Estimated by a model fitted to DFT

{"formula": "monoclinic HfO2", "sg": "P21/c", "case": "nearest-neighbour pair of one Cd atom in place of a host Hf atom and interstitial O", "xc": "surrogate HSE06", "binding energy of the pair in charge state 0 [eV]": 1.38}
{"formula": "4H-SiC", "case": "interstitial H next to interstitial K", "xc": "ML-predicted HSE06", "binding energy (positive if they attract) (Fermi level at the valence band's top) [eV]": 0.02}